Compound & Space group & Case & Theory & Remark & Result \\
\hline
ordered Cs0.75Li0.25Si & Pnma, No. 62 & (010) facet & ML-DFT (r2SCAN) & - & surface energy 0.24 J/m2 \\
tantalum lanthanum hafnium zirconium oxide glass (La/(Ta+La+Hf+Zr) = 0.23, Hf/(Ta+La+Hf+Zr) = 0.16, Zr/(Ta+La+Hf+Zr) = 0.14) & - & - & ML-DFT (r2SCAN) & a learned potential made the glass & DC dielectric constant 20.8 \\
BaxPb1−xSnO3 (x = 0.5)–BaxPb1−xTiO3 (x = 0.5) heterointerface, coherently strained to (001)-oriented BiScO3 & - & - & an ML model of a dielectric-dependent hybrid+SOC & this method failed a lab check & conduction-band offset (Ba0.5Pb0.5TiO3 minus Ba0.5Pb0.5SnO3) 0.12 eV \\
ZnB2S4 & P-3m1, No. 164 & - & ML-r²SCAN+rVV10 & - & predicted E_gap 0.89 eV \\
Fm-3m YB12(110) on Pnma YAlO3(110) & - & - & ML-r²SCAN+rVV10 with HSE06 band edges & this method failed a lab check & n-type Schottky barrier height 2.89 eV \\
Co2TiURbO7 & P21/c, No. 14 & - & ML-r²SCAN+U & without LO-TO splitting & highest Γ-point phonon frequency 780 cm^-1 \\
GaAs1−xSbx (x = 0.6875)–InAs heterointerface, coherently strained to (001)-oriented InP & - & - & ML-HSE06+SOC & this method failed a lab check & conduction-band offset (InAs minus GaAs0.3125Sb0.6875) -0.74 eV \\
amorphous SiO2–HfO2 dielectric stack incorporating a layer of Y–Pa–O with cation fractions of 75% Y and 25% Pa & - & - & ML-DFT (r2SCAN) & a learned potential made the glass; this method failed a lab check; the HfO2 is largely crystalline & shift in threshold voltage -0.267 V \\
TiCuKSe3 & P21/m, No. 11 & V(Se)^0, Se-rich limit & ML-DFT (r2SCAN) & - & formation energy E_f 2.23 eV \\
Bi8Fe3Rh & P2/m, No. 10 & - & ML-DFT (r2SCAN) & - & electrical resistivity at 300 K 67 μΩ cm \\
TlHgBr2F & P312 & - & ML-r²SCAN+rVV10 & - & hole mass 1.45 m₀ \\
NbSnSe2 & P63/mmc, No. 194 & - & ML-hybrid DFT (HSE06) & - & predicted E_gap 0.00 eV \\
Ga4Ni4BRu2 & Cm & - & ML-DFT (r2SCAN) & - & B_0 188 GPa \\
amorphous ZrO2 covered by Co3Ni & - & - & ML-DFT (r2SCAN) & a learned potential made the glass; this method failed a lab check & effective workfunction Φ_eff 4.37 eV \\
ScY3O6 & Cmc21, No. 36 & C(O) & ML-hybrid DFT (HSE06) & further charges may be stable & (-1/0) level relative to the valence band maximum 2.92 eV \\
AuCsSe2 & P4/mbm, No. 127 & (110) facet & ML-DFT (r2SCAN) & - & ionisation energy 3.32 eV \\
zinc germanium tungsten silicon oxide glass (Ge/(Zn+Ge+W+Si) = 0.28, W/(Zn+Ge+W+Si) = 0.13, Si/(Zn+Ge+W+Si) = 0.06) & - & - & ML-r²SCAN+rVV10 & a learned potential made the glass & tensile modulus 71 GPa \\
Hf2Zr4Cu4Ni2As9 & R-3m & (10-14) surface & ML-DFT (r2SCAN) & - & work function Φ 4.28 eV \\
zinc gallium tin oxide glass (Ga/(Zn+Ga+Sn) = 0.17, Sn/(Zn+Ga+Sn) = 0.09) & - & - & ML-DFT (r2SCAN) & a learned potential made the glass & DC dielectric constant 12.8 \\
germanium zinc tin oxide glass (Zn/(Ge+Zn+Sn) = 0.23, Sn/(Ge+Zn+Sn) = 0.2) & - & - & ML-r²SCAN+rVV10 & a learned potential made the glass & mass density (ρ) 4.97 g/cm³ \\
crystalline Ti3Ta on amorphous Al2O3 & - & - & ML-DFT (r2SCAN) & a learned potential made the glass & unrelaxed work of separation 4.22 J/m2 \\
AgTaxNb1−xO3 (x = 0.25)–SrSnO3 heterointerface, coherently strained to (001)-oriented YInO3 & - & - & an ML model of a dielectric-dependent hybrid+SOC & this method failed a lab check & conduction-band offset (SrSnO3 minus AgTa0.25Nb0.75O3) 0.65 eV \\
Te-Si-Ge glass (32 at.% Si and 15 at.% Ge, balance Te) & - & - & ML-DFT (r2SCAN) & a learned potential made the glass & DC dielectric constant 14.0 \\
Os2GaAl3 & Amm2 & (011) surface & ML-DFT (r2SCAN) & - & ionisation energy 4.51 eV \\
silicon scandium lanthanum oxide glass (Sc/(Si+Sc+La) = 0.17, La/(Si+Sc+La) = 0.12) & - & - & ML-hybrid DFT (HSE06) & a learned potential made the glass & predicted energy gap including band tails 5.76 eV \\
ordered MgSn0.5Si0.5As2 & I-4, No. 82 & (102) facet & ML-r²SCAN+rVV10 & - & surface energy 0.83 J/m2 \\
Al2InN3 & Cmcm, No. 63 & - & ML-DFT (r2SCAN) & - & hole mass 1.27 m₀ \\
MgScHf3N5 & C2/m & (001) surface & ML-r²SCAN+rVV10 & - & work function Φ 2.70 eV \\
CoCsP & P4/nmm, No. 129 & - & ML-r²SCAN+rVV10 & - & formation energy -0.48 eV atom⁻¹ \\
AlxGa1−xN (x = 0.5625)–In0.1875Al0.125Ga0.6875N heterointerface, coherently strained to (0001)-oriented Al0.1875Ga0.8125N & - & - & ML-HSE06+SOC & this method failed a lab check & conduction-band offset (In0.1875Al0.125Ga0.6875N minus Al0.5625Ga0.4375N) -1.06 eV \\
film of WB2 on GaN(000-1) & - & - & ML-DFT (r2SCAN) & - & interfacial energy γ 1.34 J/m2 \\
WV2O8 & Cm, No. 8 & F(O) & ML-r²SCAN with HSE06 band edges & further charges may be stable & (0/+1) level relative to the valence band maximum 2.34 eV \\